Estimates from a network trained on simulations (not first-principles results)

ML-DFT (r2SCAN) predicts that ScW₂Cr₃ (P4/mmm) has an E_form (SOC) of 0.16 eV per atom.
ML-DFT (r2SCAN) predicts that FeBSe₃ (Pnma) has an electron density-of-states effective mass of 4.1 m0.